{"compound": "tetragonal Ni2GaS3(100) surface", "space_group": "I-4m2", "method": "ML-RPBE", "ΔE_N (RPBE) [eV]": 1.55}
{"compound": "Sc2Pt/Ge(100) contact", "method": "ML-DFT-r2SCAN", "interfacial energy per unit area (γ_int) [J/m2]": -0.26}